Estimates, from a fitted model

# ML-estimated Poisson's ratio; ML-estimated room-temperature thermal conductivity [W/(m K)]; ML-estimated fusion temperature [K]; ML-estimated Debye temperature θ_D [K]
Tl5Sn2S7 0.31 0.54 820 134
MoTi₂ 0.36 18 1874 318
Ba₂Cl₃Li₂P 0.24 1.4 1282 271
NW₂ 0.32 28 2592 405
Pt3.04Al0.88Ta0.076Hf0.004 0.33 17 1825 288
Mn₁.₅₉In₁.₄₁O₄ 0.34 8 1959 430
Br₃F₅Zn 0.27 1.2 401 180